Task: estimate the ML-r2SCAN+rVV10 with HSE06 band edges result for I4/mmm MoSi2(001) on Ia-3 In2O3(110) (remark: this method failed a lab check).
Answer: electron barrier height -0.41 eV

Q: What does ML-DFT (r2SCAN) give for the potassium lanthanum neptunium oxide K₂LaNpO₆ (Fm-3m)?
A: The B_0 is 100 GPa.